Lu2WO6 (space group P321) | ML-r²SCAN+rVV10 | conduction-band effective mass: 3.4 mₑ
orthorhombic Gd7Cr2Fe7GeO33 (space group Cmc21, no. 36) | ML-r²SCAN+U | conduction-band effective mass: 7.1 mₑ
triclinic C10H15As5Cu2FeF2 (space group P-1, no. 2) | ML-r²SCAN+rVV10 | conduction-band effective mass: 4.1 mₑ
triclinic RbH3P2O6 (space group P-1, no. 2) | ML-DFT (r2SCAN) | conduction-band effective mass: 1.35 mₑ
triclinic C10H24Ga2I6Sb2 (space group P-1, no. 2) | ML-r²SCAN+rVV10 | conduction-band effective mass: 1.90 mₑ
hexagonal Li25CaBi9 (space group P63/mcm, no. 193), carriers: electrons | ML-HSE06 with spin-orbit coupling where it matters, over all directions | conduction-band effective mass: 0.29 mₑ
Na2SrBiH (space group P4/mmm) | ML-r²SCAN+rVV10 | conduction-band effective mass: 0.29 mₑ
NaSiBO4 (space group P212121) | ML-DFT (r2SCAN) | conduction-band effective mass: 0.53 mₑ
NaAlSe2 (space group R-3m) | ML-r²SCAN+rVV10, without spin-orbit coupling, over all directions | conduction-band effective mass: 0.40 mₑ
tetragonal CaMo4O8(PO4)2 (space group I-42m, no. 121) | ML-r²SCAN+U | conduction-band effective mass: 4.3 mₑ
orthorhombic lithium lanthanum orthosilicate (space group Pnma, no. 62) | ML-DFT (r2SCAN) | conduction-band effective mass: 1.06 mₑ
monoclinic SrAg4PbO4 (space group P21, no. 4) | ML-r²SCAN+rVV10 | conduction-band effective mass: 1.16 mₑ